1. tetragonal Nb$_5$Si$_3$(110)/tetragonal RbAgO(100) junction, lattice match 2: ML-r²SCAN+rVV10 (remark: this method failed a lab check) work of separation 2.1 J/m²